Machine-learning estimates, not calculations

rhombohedral NaLuS2(0001) on an orthorhombic Rb2S5(001) substrate | ML-r²SCAN+rVV10 | work of separation 0.5 J/m²